Machine-learning estimates, not calculations

{"formula": "MoTe2(001) [P21/m]/V6Si5(011) [Ibam] junction", "xc": "ML-estimated r2SCAN+rVV10", "work of separation [J/m²]": 0.96}